1. orthorhombic RaRh2S4 (010) surface (space group Pnnm), from the bulk band edges: ML-r2SCAN ionization energy 2.9 eV
2. In0.1875Al0.1875Ga0.625Sb/Ga0.625Al0.375Sb heterojunction (substrate: InP0.5625Sb0.4375(001)): ML-HSE06 + spin-orbit coupling (remark: this method failed a lab check) electron barrier from the first layer into the second 0.2 eV